compound & theory & remark & work of separation [J/m²] \\
\hline
hexagonal zirconium diboride (10$\bar{1}$1)/cubic indium phosphide (110) junction & ML-r2SCAN+rVV10 & this method failed a lab check & 1.8 \\
Pm-3m TbZn(110) on I-42d ZnSnSb2(110) & ML-r2SCAN+rVV10 & this method failed a lab check & 1.8 \\
hexagonal tungsten mononitride (0001)/cubic barium selenide (100) junction & ML-r2SCAN+rVV10 & this method failed a lab check & 1.4 \\
delafossite PtCoO$_2$ (0001)/cubic barium oxide (100) junction & ML-r2SCAN+rVV10 & this method failed a lab check & 2.0 \\
loellingite iron diarsenide (101)/cubic barium stannate (110) junction, coincidence cell 3 & ML-r2SCAN+rVV10 & this method failed a lab check & 1.5 \\
tetragonal V$_3$B$_2$ (100)/tetragonal tin dioxide (100) junction & ML-r2SCAN+rVV10 & this method failed a lab check & 4.3 \\
trigonal dititanium oxide (01$\bar{1}$1)/monoclinic tantalum diarsenide (20$\bar{1}$) junction, coincidence cell 2 & ML-r2SCAN+rVV10 & this method failed a lab check & 2.9 \\
cubic sodium chloride (100)/rhombohedral NaTmS$_2$ (10$\bar{1}$4) junction & ML-r2SCAN+rVV10 & this method failed a lab check & 0.6 \\